Estimates from a network trained on simulations for known or invented materials

NaO2 (space group R-3m) by ML-r2SCAN -> Drude plasma frequency calculated with r2SCAN 1.41 eV
ZnCu10NiW2 (space group P4/mmm) by ML-r2SCAN -> ωp 5.06 eV
Ca7Y29Ti6Ge11C7 (space group Pm) by ML-r2SCAN -> ωp 1.04 eV
Fe5RuIr6 (space group Immm) by ML-r2SCAN -> ωp 3.05 eV
Sr3HfP4 (space group Cmmm) by ML-r2SCAN -> ωp 2.17 eV
BaAc3Si4Pd20 (space group Pmm2) by ML-r2SCAN -> ωp 2.90 eV
YPdZn2Al4 (space group R-3m) by ML-r2SCAN -> ωp 4.84 eV
Nb11Ni2B4P3 (space group R3m) by ML-r2SCAN -> ωp 1.98 eV
Sc4PdIn12 (space group Im-3m) by ML-r2SCAN -> ωp 3.17 eV
SrRu3 (space group P-42m) by ML-r²SCAN, from the Fermi surface -> mean plasma frequency 3.29 eV
Sc4Pt2In5 (space group P2/m) by ML-r2SCAN -> ωp 3.97 eV
Pd3Si2Au8 (space group P2/m) by ML-r2SCAN -> ωp 5.01 eV
LiAuSe (space group P6_3mc) by ML-r2SCAN -> ωp 1.23 eV
Ti3CrAl2 (space group Cmmm) by ML-r2SCAN -> ωp 1.66 eV
Sr6Au2NS (space group Pnma) by ML-r²SCAN+rVV10 -> ωp 1.83 eV
Yb3TaO6 (space group P3m1) by ML-r2SCAN -> ωp 0.46 eV
Sr2ScAlN (space group P21/m) by ML-r²SCAN+rVV10 -> ωp 2.26 eV
Sc18Mn8Al7Pd3 (space group P4/mmm) by ML-r2SCAN -> ωp 2.53 eV
BaCu2Ag3 (space group Cmcm) by ML-r2SCAN -> ωp 3.77 eV
Bi3Sb2Te2 (space group C2/m) by ML-r²SCAN+rVV10, from the Fermi surface -> mean plasma frequency 3.03 eV
MoCo2Zn (space group P4/mmm) by ML-r2SCAN -> ωp 4.58 eV
CoPtIrO6 (space group P-31c) by ML-r2SCAN -> ωp 1.10 eV
Sc10Ni7IrPd2 (space group P4/mmm) by ML-r2SCAN -> ωp 5.50 eV
Ba5Ni5Bi5As3P2 (space group P1) by ML-r²SCAN+rVV10 -> ωp 2.62 eV
Y6AsSe5 (space group C2/m) by ML-r2SCAN -> ωp 4.42 eV
Th3TlC (space group Pm-3m) by ML-r2SCAN -> ωp 3.72 eV
Ni2PdIn (space group P4/mmm) by ML-r2SCAN -> ωp 4.45 eV
Hf3AgRh4 (space group C2/m) by ML-r2SCAN -> ωp 3.58 eV
Al25In32Ag2F8 (space group R32) by ML-r2SCAN -> ωp 3.28 eV
CaZnGaSbP (space group P21/m) by ML-r²SCAN+rVV10 -> ωp 2.76 eV
Ba2Pt6InAs (space group R-3m) by ML-r2SCAN -> ωp 2.12 eV
Sc3Cr2Si4 (space group P-1) by ML-r2SCAN -> ωp 1.45 eV